N substituting for S (N_S) in tetragonal Cu2S was studied in ML-r2SCAN with HSE06 band edges (remark: further charges may be stable), where its charge-state transition level (0/−) referenced to the VBM equals 0.15 eV.
Within ML-r2SCAN+rVV10 with HSE06 band edges, Te substituting for Sb (Te_Sb) in OS2Sb2 [P-1] (remark: further charges may be stable) is found to have a charge-state transition level (0/−) referenced to the VBM of 1.72 eV.
Within ML-r2SCAN with HSE06 band edges, Li substituting for Zn (Li_Zn) in Cu2S3SeSnZn [P1] (remark: further charges may be stable) is found to have a charge-state transition level (0/−) referenced to the VBM of 0.04 eV.
Within ML-r2SCAN with HSE06 band edges, the Br vacancy (V_Br) in C12H14BiBr5N2 [P21] (remark: further charges may be stable) is found to have a charge-state transition level (0/−) referenced to the VBM of 2.76 eV.